README: all listed values are machine-learned estimates of what the stated method would give and should not be cited as calculations or measurements. Some random noise has been added.

For the neutral complex binding energy of a pair of adjacent defects in SiGe, ordered as zinc blende (the real alloy is random) comprising a single In atom replacing Ge and substitutional Ru on the Ge site, ML-estimated HSE06 yields about 0.5 eV.
The ML-estimated HSE06 capture energy (drop in energy on adding one neutral interstitial to the neutral cluster) for Ni at an interstitial site held at the dopant-decorated vacancy Te4V in germanium is 1.5 eV.
The neutral complex binding energy that ML-estimated HSE06 assigns to Sn on the Si sublattice paired with P on the Ge sublattice at nearest-neighbour distance in SiGe, ordered as zinc blende (the real alloy is random) is 0.6 eV.
With exchange and correlation described by ML-estimated HSE06, the interstitial-to-cluster binding energy for the Ti_i defect held at the vacancy-centred Al2V cluster in Si (Fd-3m) (remark: all defects neutral) is 1.8 eV.
For the Mo_i defect bound to a vacant site bordered by three C in substitutional positions in germanium, we find the ML-estimated HSE06 neutral-interstitial binding energy to be 4.8 eV.
What does ML-estimated HSE06 give for the trap binding energy (last interstitial only, all species neutral, positive if trapped) of a complex of one vacancy and three As on adjoining lattice sites in silicon after capturing an extra Nb atom between lattice sites? 1.9 eV.
Our ML-estimated HSE06 estimate of the binding energy (neutral pair relative to its separate neutral parts, positive if bound) for a substitutional Br atom and substitutional Cd in adjacent positions in the germanium lattice is 2.1 eV.
The value we adopt for the ML-estimated HSE06 association energy (energy released on pairing, with all species neutral) of a complex of one Ru atom in an interstitial position and the Ag_Si substitutional defect at nearest-neighbour separation in silicon is about 1.7 eV.
As for a vacant site bordered by three S in substitutional positions in Ge (Fd-3m) after capturing interstitial N, the interstitial binding energy (relative to the existing neutral cluster and a distant neutral interstitial, positive if bound) with ML-estimated HSE06 comes out at about 1.26 eV.
Using ML-estimated HSE06, we find that the complex binding energy (sum of the two neutral formation energies minus that of the neutral pair) for the Cr_i defect captured by the Si vacancy in SiGe (F-43m) is 2.6 eV.
The ML-estimated HSE06 prediction for the attachment energy (one extra neutral interstitial joining a neutral cluster, positive if bound) of the defect in germanium made by adding the Ti_i defect to a vacancy whose nearest neighbours include one Sb is 2.39 eV.
Here the defect-pair binding energy (all species neutral, positive for attraction) for the Na_Ge substitutional defect with Mg occupying one Si site as its nearest neighbour in SiGe, ordered as zinc blende (the real alloy is random) is given by ML-estimated HSE06 as about 2.00 eV.
What does ML-estimated HSE06 give for the total association energy (energy released when the vacancy and all dopants come together, all species neutral) of a vacancy whose nearest neighbours include two Sn and two Sb in Si? about 4.7 eV.
[ML-estimated HSE06] The complex binding energy (sum of the two neutral formation energies minus that of the neutral pair) for a defect pair in germanium with one Sr atom in place of a host Ge atom next to an interstitial Hf atom is 2.6 eV.
Our ML-estimated HSE06 estimate of the pair stabilization energy (energy saved by combining two neutral defects into a neutral complex) for the nearest-neighbour pair of an extra vanadium atom between lattice sites and the vanadium-on-Si substitution in silicon is 1.9 eV.
The ML-estimated HSE06 result for the binding energy (separated minus paired, all defects neutral) of the first-neighbour pair formed by a substitutional Zn atom and a single Sn atom replacing Si in Si is 0.51 eV.
For the defect-defect binding energy of the nearest-neighbour pair of substitutional O on the Si site and Ca substituting for Si in Si (Fd-3m) (remark: all defects neutral), ML-estimated HSE06 yields 3.55 eV.
